ML estimates for possibly hypothetical materials (not simulated directly)

ZrZn2Cu7Si8Mo14 [C2/c] | ML-DFT-r2SCAN | reflectance (633 nm) 55.5 %